Wherever a method is named below, the value is a machine-learned estimate of what it would give, not a calculation or measurement. Some random noise has been added.

The estimated DFT (r2SCAN) prediction for the segregation energy per atom (most stable interface position minus a position inside the semiconductor) of Ga at a site normally held by Si located at the Si (111)/Sn (white tin) boundary (remark: an idealized interface) is about -0.9 eV.
According to estimated DFT (r2SCAN), the interfacial segregation energy for a substitutional Mg atom where Ni3Ge (Cu3Au type) meets SiGe (001) (remark: an idealized interface) equals -1.8 eV.
Next is the Ag interstitial located at the SiGe (110)/ZrGe2 boundary (remark: an idealized interface), where estimated DFT (r2SCAN) puts the solute segregation energy (energy with the dopant at its preferred interface site less that with it in the semiconductor) at -2.0 eV.
Note on the Te-on-Si substitution at the junction of ScGe and Si (110) (remark: an idealized interface): segregation energy with estimated DFT (r2SCAN) is -2.5 eV.
Applied to amorphous Ta0.7La0.3O2.2 on Si (001) with P occupying one Si site at the interface (remark: an idealized interface; a learned potential made the glass), estimated DFT (r2SCAN) gives the solute segregation energy (energy with the dopant at its preferred interface site less that with it in the semiconductor) as -0.7 eV.
Property: segregation energy (dopant energy at the best interface site minus that inside the semiconductor); system: the Al-on-Ge substitution placed at the ZrMo2-on-Ge (111) interface (remark: an idealized interface); estimated DFT (r2SCAN) value: -0.4 eV.
Applied to an interface between Pd5B2 and Si (001) containing the Ta interstitial (remark: an idealized interface), estimated DFT (r2SCAN) gives the interface segregation energy (referenced to the dopant inside the semiconductor, negative if the best interface site attracts it) as -2.67 eV.
Density functional theory with estimated DFT (r2SCAN) puts the interface segregation energy (lowest-energy interface site minus semiconductor bulk site) for an extra Mo atom between lattice sites where Cd meets SiGe (110) (remark: an idealized interface) at -0.9 eV.
Within estimated DFT (r2SCAN), the dopant segregation energy for substitutional C on the Si site at the SiGe (001) face beneath a layer of Be (remark: an idealized interface) comes to about -0.17 eV.
What does estimated DFT (r2SCAN) give for the segregation energy (minimum dopant energy over interface sites minus its energy within the semiconductor) of the Au interstitial at the junction of NiSi (MnP type) and Ge (110) (remark: an idealized interface)? -2.6 eV.
The estimated DFT (r2SCAN) data give the interfacial segregation energy for the Zn-on-Ge substitution at the junction of W (bcc) and Ge (110) (remark: an idealized interface) as -0.8 eV.
System: the Ta3Sn/Si (110) interface with the Ni interstitial (remark: an idealized interface); functional: estimated DFT (r2SCAN); segregation energy (best interface site versus semiconductor bulk, negative values favour pile-up): -1.8 eV.
